Estimates, from a fitted model

ML-estimated elastic constant C44 [GPa]
YbCs3 2.16
F₂ 1.66
HfGe1.6B0.4 80
TaTiO 112
Mn₃Tl₃P₂F₁₉ 15.3
In₄Sr₃O₉ 51
V₀.₈₉Ni₀.₁₁ 53
Mn₀.₈₅Sc₀.₁₅Zn₂ 56
ReBr₄ 7.3
PtCu₂Co₂Lu (I4/mmm) 59
V3.61Al0.39 56
Fe₁.₁Al₀.₉ 110
Al₀.₈₉Sc₀.₁₁N 106
Cu₀.₄Fe₂.₉Sn 64
MnS₂H₂ 10.5
SnCd₂ 16.2
Ba₃.₈₄Sr₀.₁₆As₂.₆ 15.4
Nb₇.₈₁Fe₅.₁₉ 72
Cr₂RbCs₃O₈ 9.4
TiV₀.₀₂S₂ (P3̄m1) 16.3
Mo₃Sb₃.₈Te₃.₂ (Im3̄m) 68
In₃Ga₄Sb₇ 32.7
Ni₂LuB₂Se 65
NiV₈ (I4/mmm) 54